- Ta5Ti3CoPt2 [R-3m]: ML-r²SCAN single-crystal elastic constant C33 332 GPa
- ZnMnWO6 [P-31c, trigonal], T/K = 300: ML-r²SCAN+U median speed of heat-carrying phonons 2.89 km/s